Estimated by a model fitted to DFT

| Crystal | Functional | Remark | Work of separation [J/m²] |
|---|---|---|---|
| tetragonal FePt(100)/trigonal SnSe2(0001) interface | ML-r²SCAN+rVV10 | this method failed a lab check: work of separation | 2.29 |
| TaN(11-20) [P-62m]/cubic ErSb(100) interface | ML-r²SCAN+rVV10 | - | 1.35 |
| cubic Ni3Ge(100)/hexagonal TaSi2(10-11) interface | ML-r²SCAN+rVV10 | - | 5.45 |
| Fm-3m Ca(100) on Pm-3m PrCd(111) | ML-r²SCAN+rVV10 | - | 1.41 |
| Pnma PtSi(011) on Fmmm Cs2P3(111) | ML-r²SCAN+rVV10 | this method failed a lab check: work of separation | 0.8 |
| Fm-3m CaO(100) on Pnma ScAlO3(100) | ML-r²SCAN+rVV10 | - | 0.95 |
| cubic ScPd3(100)/hexagonal Zn(0001) interface | ML-r²SCAN+rVV10 | - | 3.01 |
| Ta(110) on Ga2O3(0001) (corundum structure) | ML-r²SCAN+rVV10 | this method failed a lab check: a work of adhesion's change between two substrates | 1.93 |